Machine-learning estimates for real and hypothetical materials (not calculations).

With ML-r2SCAN+rVV10, we obtain for IrNi2Se6 (space group C2/m) an elastic constant C11 of 79 GPa.
With ML-r2SCAN+rVV10 and r2SCAN, we obtain for MgTe2Zn (space group Cm) an elastic constant C11 of 73 GPa.